Estimates, from a fitted model

compound | ML-estimated volume per atom [Å³]
O3RuY: 11.47
PH10C2Br2ClRh2: 12.83
Cs4CuBi2Cl12: 31.7
B18H10Se2: 10.37
As2Cl3N: 25.1
H12Mn3N4S7Si2: 14.19
AsF3Na2SSe4: 21.8
CaF6Fe: 13.92
CaF6Ni: 12.90
CoErSb: 19.90
Gd3Li3O12W2: 11.90
CdH5Ni2: 7.63
CdCuSn: 19.66
Ge8SnTe3: 24.9
CdF4Rb2 [P21/m]: 19.08
Br6CoCuLi: 25.9
AsC: 14.45
CuF12H26N2O3Si16: 13.03
H4N2Na3OZn: 12.50
NaGaS2O8: 11.87
Lu0.6Gd0.4VO4: 13.32
CuMnSn: 18.17
CdCu0.2Ca0.8Se2O6: 14.86
CaCuH4: 9.84
Na3.7Li0.3TeO5: 11.94
As6Mn6O23Si: 12.73
Br3CrMoO2: 21.2
CCoTb: 15.27
Bi4HO10ScSr2: 15.36
Cu3Mo2O11Se [P-1]: 12.71
MnCo2Ge2: 13.21
CeCd0.4Mg0.6Tl [P-62m]: 27.5